Values estimated by a neural network for known or invented materials

At the ML-HSE06+SOC level, a ZnCdS (Zn content 43.75%)/Al0.25Ga0.75As0.6875Sb0.3125 heterostructure, coherently strained to (110)-oriented Ge (remark: this method failed a lab check) shows a VBM of Zn0.4375Cd0.5625S relative to Al0.25Ga0.75As0.6875Sb0.3125 of -1.9 eV.

At the ML-r²SCAN with HSE06 band edges level, Ta_Al in monoclinic aluminum orthotantalate (AlTaO4) (space group No. 12) (remark: further charges may be stable) shows an acceptor level (0/−) above Ev of 5.1 eV.

According to ML-DFT-PBEsol, the (1 0 -2) surface plane of monoclinic Na2PtCuSn2 (space group No. 11) has a work function of 3.1 eV.

According to ML-DFT-r2SCAN, ZnSnSb2 (space group R32) has a plasma frequency of 3.4 eV.

At the ML-DFT-r2SCAN level, triclinic C13H10ClN3O3 (space group No. 2) (remark: without LO-TO splitting) shows a highest Γ-point phonon frequency of 3198 cm⁻¹.

According to ML-DFT-r2SCAN, MgB2 on Si(111), with segregated Pt has an energy per unit interface area of 0.2 J/m2.

At the ML-r²SCAN and r²SCAN+rVV10 level, Cs2NaAgF6 (space group Fm-3m) shows a clamped-ion dielectric permittivity ε(∞) of 2.9.

At the ML-r²SCAN with HSE06 band edges level, TiGa3 on Si(111), with segregated In (remark: this method failed a lab check) shows a φBn of 0.5 eV.

At the ML-r²SCAN+rVV10 level, NiSi(011) (Pnma) on a TiC(100) (Fm-3m) substrate (remark: this method failed a lab check) shows a work of separation of 2.6 J/m2.

At the ML-DFT-r2SCAN level, CoNi2Sb6 (space group P-31m) shows a plasma frequency of 3.4 eV.

At the ML-r²SCAN+rVV10 level, CaPtF6(11-20) (R-3) on a WSi2(001) (I4/mmm) substrate (remark: this method failed a lab check) shows a work of separation of 3.0 J/m2.

At the ML-DFT-r2SCAN level, monoclinic AlZnVO5 (space group No. 14) shows an electron effective mass m* of 6 m_0.